Estimates, from a fitted model

# ML-estimated characteristic Debye temperature [K]; ML-estimated Young's modulus [GPa]; ML-estimated volume per atom [Å³/atom]; ML-estimated bulk modulus [GPa]; ML-estimated thermal conductivity [W/(m K)]
Zr5Ge1.7Ru1.3: 314 179 19.4 135 8.8
MnMoAg3N3: 246 86 14.2 106 2.67
CuRh [Pm-3m]: 352 181 12.8 191 58
Hf0.74Ta0.26: 152 86 21 109 15.2
Sm2Nb: 179 54 28 53 8.8
ScTiNb: 290 88 19.9 92 15.6
CaCu2Sb2: 234 57 21 66 23.7
NaNi0.8Zn0.2F4 [Pbcn]: 336 51 12.3 45.7 2.20